Machine-learning estimates, not calculations

ML-r2SCAN+rVV10 run on TiAl(110)/Sc₅Si₃(10-10) stack finished: work of separation = 2.75 J/m²
ML-r2SCAN+rVV10 run on WC(10-10)/ScPt(111) stack finished: work of separation = 3.49 J/m²
ML-r2SCAN+rVV10 run on Cs₂HgO₂(001)/cubic CuI(110) stack finished: work of separation = 0.22 J/m²
ML-r2SCAN+rVV10 run on Pm-3m NdHg(100) on Fm-3m TiC(100) finished: work of separation = 2.16 J/m²
ML-r2SCAN+rVV10 run on RbErS₂(0001)/Ag₂BaSnSe₄(010) stack finished: work of separation = 0.33 J/m²
ML-r2SCAN+rVV10 run on Ti₃Al(0001)/NiMnSb(100) stack finished: work of separation = 3.76 J/m²
ML-r2SCAN+rVV10 run on MnBi(10-10)/trigonal SiO₂(01-11) stack (remark: this method failed a lab check: work of separation) finished: work of separation = 0.56 J/m²
ML-r2SCAN+rVV10 run on Cr(110)/B-terminated aluminium diboride-structured MgB₂(0001) stack (remark: this method has passed no lab check, and failed one on pairs that react) finished: work of separation = 5.99 J/m²
ML-r2SCAN+rVV10 run on TiRe(100)/ZrTe(10-10) stack finished: work of separation = 1.86 J/m²
ML-r2SCAN+rVV10 run on R-3c Zr3O(10-11) on Pmmn RuB2(100) finished: work of separation = 4.27 J/m²
ML-r2SCAN+rVV10 run on Co₂AlSi₂(11-20)/CoSi(100) stack finished: work of separation = 3.2 J/m²
ML-r2SCAN+rVV10 run on TiGa₃(112)/AgIn₅Se₈(001) stack (remark: this method failed a lab check: work of separation) finished: work of separation = 0.81 J/m²
ML-r2SCAN+rVV10 run on Fm-3m Na2O(111) on P63mc ZnS(0001)B finished: work of separation = 0.38 J/m²
ML-r2SCAN+rVV10 run on Nb₅Si₃(110)/hexagonal Co(0001) stack finished: work of separation = 3.96 J/m²
ML-r2SCAN+rVV10 run on R-3m MoB2(10-14) on P-3m1 AgScSe2(10-14) (remark: this method failed a lab check: work of separation) finished: work of separation = 1.33 J/m²
ML-r2SCAN+rVV10 run on VH₂(111)/Ir₂P(111) stack finished: work of separation = 2.82 J/m²